HgBaSe2 (No. 29) by ML-r2SCAN+rVV10 → hole mass 1.2 m_e
ScCaCsS3 (No. 11) by ML-r2SCANh → energy of formation -2.1 eV/atom
a-Nb0.7Mg0.3O2.05/GaN interface by ML-r2SCAN with hybrid band edges (remark: a learned potential made the glass; this method failed a lab check) → electron barrier 1.0 eV
ZnAlYBa (No. 47) by ML-r²SCAN → plasma frequency 3.6 eV
amorphous SiO2/HfO2 stack with an oxide layer whose cations are 50% holmium and 50% niobium by ML-r²SCAN (remark: a learned potential made the glass; this method failed a lab check; the HfO2 is largely crystalline) → threshold shift -0.15 V
LaZn5/4H-SiC(0001) by ML-r²SCAN → interface energy 1.7 J/m²
Ti3Se3S(12-31) surface (No. 176) by ML-r²SCAN → work function 4.5 eV
amorphous La96Au4 oxide by ML-r2SCAN+rVV10 (remark: a learned potential made the glass) → density 6.3 g/cm³